Machine-learned estimates follow: all values approximate what the named method would give, and none is a calculation or measurement. Some random noise has been added.

The ML-HSE06 binding energy (drop in energy from two distant neutral defects to one neutral pair) for Mg substituting for Zn and an extra Mn atom between lattice sites in adjacent positions in the zinc-blende ZnTe lattice is about 0.62 eV.
Next is P substituting for C paired with Ni substituting for Si at nearest-neighbour distance in SiC (P63mc) (remark: all defects neutral), where ML-HSE06 puts the pairwise binding energy at about 3.8 eV.
System: a vacant O site in cuprite Cu2O after capturing interstitial Hf; functional: ML-HSE06; binding energy (separated minus paired, all defects neutral): 0.6 eV.
The entry for an extra Zr atom between lattice sites next to Ga on the Ge sublattice in rutile GeO2 records the ML-HSE06 association energy (energy released on pairing, with all species neutral) as 5.1 eV.
With exchange and correlation described by ML-HSE06, the neutral binding energy (referenced to the two isolated neutral defects, positive if pairing is favoured) for an extra Na atom between lattice sites with an interstitial Nb atom as its nearest neighbour in α-quartz SiO2 is 0.1 eV.
With the ML-HSE06 functional, the association energy (energy released on pairing, with all species neutral) for interstitial vanadium with Se occupying one S site as its nearest neighbour in bulk 2H-MoS2 works out to -0.19 eV.
Modelling the nearest-neighbour pair of an interstitial Mo atom and an extra vanadium atom between lattice sites in SrTiO3 (I4/mcm) (remark: all defects neutral) with ML-HSE06, one finds that the defect-pair binding energy is about 2.4 eV.
